Approximate values from a learned model for materials that may not exist (not simulated directly):

Formula	Symmetry	Functional	Remark	Result
(110) cubic MgScO₂ surface	Fd3̄m	ML-r2SCAN meta-GGA	-	work function 3.08 eV
LaScO3/AgNbO3 on AgNbO3(001)	-	an ML model of a dielectric-dependent hybrid with spin–orbit coupling	this method failed a lab check	hole barrier from the first layer into the second -0.79 eV